Predictions of a model fitted to DFT for known or invented materials (not first-principles results).

Crystal & Symmetry & Method & ΔE$_{f}$ [eV atom⁻¹] \\
\hline
Hf9Sc4Ti2C3 & P1 & ML-r2SCAN meta-GGA & -0.30 \\
CsRh$_{4}$Sn$_{3}$ & P4/nmm & ML-r²SCAN+rVV10 & -0.33 \\
Ca$_{4}$BiS$_{2}$ & Pm & ML-r²SCAN+rVV10 & -1.71 \\
AuHfS$_{2}$ & R$\bar{3}$m & ML-r²SCAN+rVV10 & -1.11 \\
Mg4Te14Mo9Ru2 & P63/m & ML-r²SCAN+rVV10 & -0.38 \\
Ag$_{2}$Cr$_{2}$O$_{7}$ & C2/m & ML-r2SCAN meta-GGA & -1.38 \\
SrLa$_{2}$Mg$_{4}$ZrPt$_{2}$ & P4/nmm & ML-r2SCAN meta-GGA & -0.52 \\
Ti$_{6}$ON$_{2}$ & Pnnm & ML-r2SCAN meta-GGA & -1.63 \\